Fe(110) bonded to molybdenum disilicide-structured MoSi2(001) by ML-r2SCAN+rVV10 (remark: this method failed a lab check) → work of separation 4.28 J/m²
(01-18) Li6Mn2ON2S surface (R3m, #160) by ML-DFT-r2SCAN → adsorption energy of CO by r2SCAN -1.06 eV